These notes report only estimates from a machine-learned model of what the named methods would give, not calculations or measurements. Some random noise has been added.

Using ML-predicted HSE06, we find that the attachment energy (one extra neutral interstitial joining a neutral cluster, positive if bound) for an extra Na atom between lattice sites trapped by a vacancy with two Mg on neighbouring lattice sites in Si (Fd-3m) is 1.83 eV.
For the complex formed when interstitial Nb joins the Bi4V complex in germanium, the attachment energy (one extra neutral interstitial joining a neutral cluster, positive if bound) at the ML-predicted HSE06 level of theory is 1.0 eV.
At the ML-predicted HSE06 level, the neutral-state binding energy for substitutional Zr on the Ge site and one Hf atom in an interstitial position in adjacent positions in the SiGe (F-43m) lattice is 2.05 eV.
Result for the nearest-neighbour pair of B at an interstitial site and La on a host lattice site in germanium, ML-predicted HSE06 level, defect binding energy (pair and separate parts all uncharged, positive means bound): 2.3 eV.
The ML-predicted HSE06 data give the neutral complex binding energy for one S atom in an interstitial position as a nearest neighbour of substitutional Br on the Ge site in SiGe, ordered as zinc blende (the real alloy is random) as 2.7 eV.
The value we adopt for the ML-predicted HSE06 pairing energy (isolated neutral defects minus neutral pair, positive if bound) of a pair of adjacent defects in germanium comprising the Ag_i defect and the Zr interstitial is about 1.1 eV.
System: a complex of one vacancy and four C on adjoining lattice sites in silicon after capturing the Pt interstitial; functional: ML-predicted HSE06; interstitial detachment energy (cost of moving the added interstitial far from the cluster, all species neutral): 1.13 eV.
Checked the ML-predicted HSE06 defect binding energy (pair and separate parts all uncharged, positive means bound) for the nearest-neighbour configuration of the Co interstitial and Ba on the Ge sublattice in Ge (Fd-3m) and got 2.2 eV.
Applied to P on the Ge sublattice and the Ba-on-Ge substitution on neighbouring sites in SiGe (F-43m), ML-predicted HSE06 gives the pairing energy (isolated neutral defects minus neutral pair, positive if bound) as about 1.45 eV.
According to ML-predicted HSE06, the neutral-interstitial binding energy for a vacancy with four Se on neighbouring lattice sites in germanium after capturing a single B interstitial equals 1.63 eV.
Here the neutral-pair binding energy (positive when the pair is more stable than its separate neutral parts) for one Cd atom in place of a host Si atom immediately neighbouring substitutional vanadium on the Si site in SiGe, ordered as zinc blende (the real alloy is random) is given by ML-predicted HSE06 as 0.98 eV.
Note on substitutional C on the Ge site immediately neighbouring W on the Ge sublattice in SiGe: binding energy (drop in energy from two distant neutral defects to one neutral pair) with ML-predicted HSE06 is about 0.1 eV.
ML-predicted HSE06 | a pair of adjacent defects in SiGe, ordered as zinc blende (the real alloy is random) comprising one Ta atom in place of a host Si atom and Mn occupying one Ge site | binding energy (cost of moving the two defects far apart, all species neutral) | 2.5 eV
The ML-predicted HSE06 pairing energy (isolated neutral defects minus neutral pair, positive if bound) for SiGe (F-43m) with one Cd atom in place of a host Si atom sitting right next to the Ba-on-Ge substitution is 1.5 eV.
For a pair of adjacent defects in Si (Fd-3m) comprising an interstitial Nb atom and Mo at a site normally held by Si, the binding energy (neutral pair relative to its separate neutral parts, positive if bound) expected from ML-predicted HSE06 is 2.2 eV.
The short answer is that the ML-predicted HSE06 complex binding energy (sum of the two neutral formation energies minus that of the neutral pair) for a single W interstitial adjacent to Mg on the Si sublattice in SiGe, ordered as zinc blende (the real alloy is random) is 2.00 eV.
For the Al_i defect held at a cluster of three Be substituted next to a vacancy in Si, ML-predicted HSE06 gives the interstitial detachment energy (cost of moving the added interstitial far from the cluster, all species neutral) as 3.8 eV.
Within ML-predicted HSE06, the overall binding energy for a vacancy with two Ga and two C on neighbouring lattice sites in Ge (remark: all defects neutral) comes to 1.0 eV.
